Formula & Space group & Functional & Density of states at the Fermi level [per eV per atom] \\
\hline
MgZn$_2$ & Cmcm, #63 & ML-r²SCAN & 0.243 \\
CrFe$_2$In & I4/mmm, #139 & ML-r²SCAN & 0.65 \\
ScHf2Cu4Ge4 & Immm & ML-r²SCAN & 0.319 \\
In$_5$NSn$_2$Zr$_2$ & R$\bar{3}$m, #166 & ML-r²SCAN & 0.428 \\